Estimated by a model fitted to DFT

Im-3m Nb(110) on I-42m Ag2ZnSnS4(103)
functional: estimated r2SCAN+rVV10
remark: this method failed a lab check: work of separation
work per unit area to separate the interface into two free surfaces: 3.1 J/m^2

P4/nmm InBi(001) deposited on P4₂/mnm Ti₂N(110)
functional: estimated r2SCAN+rVV10
work per unit area to separate the interface into two free surfaces: 2.7 J/m^2

R3̄m Al₄C₃(0001) deposited on P3̄m1 Pd₃P₂S₈(0001)
functional: estimated r2SCAN+rVV10
work per unit area to separate the interface into two free surfaces: 0.3 J/m^2

P63/m Nb3S4(10-10) on Fm-3m TaN(100)
functional: estimated r2SCAN+rVV10
work per unit area to separate the interface into two free surfaces: 1.9 J/m^2